# Estimates from a network trained on simulations for possibly hypothetical materials (not first-principles results)

[ML-GW (G₀W₀@r2SCAN)] CsMg2P3O10 in Pbcn: predicted band gap = 8.96 eV
[ML-HSE06] K2PtF6 (potassium hexafluoroplatinate(IV)) in P-3m1: predicted band gap = 4.85 eV